Estimated by a model fitted to DFT

An extra Fe atom between lattice sites as a nearest neighbour of Hf substituting for Ga in wurtzite GaN in P63mc was studied in ML-HSE06, where its binding energy (positive if they attract) (between neutral defects) equals 0.27 eV.

Fe occupying one Hf site directly beside the B-on-Hf substitution in polar orthorhombic HfO2 was studied in ML-estimated HSE06, where its binding energy (Fermi level at mid-gap) equals 0.11 eV.

A nearest-neighbor pair of substitutional Sr on the Cu sublattice and Mo substituting for Cu in cuprite Cu2O was studied in ML-estimated HSE06, where its binding energy with pair and constituents neutral equals 0.49 eV.

Sodium in place of one gallium atom paired with an iron atom at an interstitial site in β-Ga2O3 in C2/m was studied in surrogate HSE06, where its binding energy associated with Na_Ga(-2) + Fe_i(+1) → Na_Ga–Fe_i(-1) equals 1.21 eV.

Within ML-estimated HSE06, the I_O-Si_Zn pair in wurtzite ZnO is found to have a stabilization energy of the pair in I_O(+1) + Si_Zn(+2) → I_O–Si_Zn(+3) of -1.45 eV.

One Nb atom in place of a host Ga atom paired with Cu occupying one Ga site at nearest-neighbour distance in zinc-blende GaAs in F-43m was studied in ML-estimated HSE06, where its binding energy in the neutral charge state equals 1.55 eV.

Within surrogate HSE06, a complex of Pd at a Si site and a S_Si substitution in silicon is found to have a binding energy, neutral complex from neutral partners of 1.77 eV.

The Ta_Ge-V_Ge pair in α-quartz GeO2 in P3121 was studied in estimated HSE06, where its binding energy, neutral complex from neutral partners equals 4.51 eV.

The Mo_S substitutional defect as a nearest neighbour of interstitial H in 2H-MoS2 in P63/mmc was studied in ML-HSE06, where its neutral binding energy equals 0.61 eV.

Within ML-HSE06, substitutional Ca on the Al site with Ga occupying one Al site as its nearest neighbour in θ-Al2O3 in C2/m is found to have a charge-neutral pair binding energy of 0.03 eV.

The N_C-Pt_C pair in C in Fd-3m was studied in ML-predicted HSE06, where its association energy for N_C(+1) + Pt_C(0) → N_C–Pt_C(+1) equals 2.18 eV.

Within ML-HSE06, substitutional Na on the Cd sublattice beside Ag substituting for Cd in zinc-blende CdTe in F-43m is found to have an association energy for Ag_Cd(-1) + Na_Cd(-1) → Ag_Cd–Na_Cd(-2) of -0.27 eV.

The Cl_O-Be_i pair in A-La2O3 was studied in surrogate HSE06, where its complex binding energy, Cl_O(-1) + Be_i(0) → Cl_O–Be_i(-1) equals 0.35 eV.

An aluminum vacancy beside substitutional arsenic on the aluminum sublattice in zinc-blende AlAs was studied in estimated HSE06, where its binding energy for all-neutral constituents equals 1.76 eV.

Within surrogate HSE06, a single As atom replacing Al next to one Mn atom in place of a host Al atom in wurtzite AlN in P63mc is found to have an association energy for As_Al(+2) + Mn_Al(+1) → As_Al–Mn_Al(+3) of -0.86 eV.

In on Si's site next to N on O's site in ZrSiO4 in I41/amd was studied in ML-predicted HSE06, where its binding energy with the Fermi level at the valence band's top equals 2.15 eV.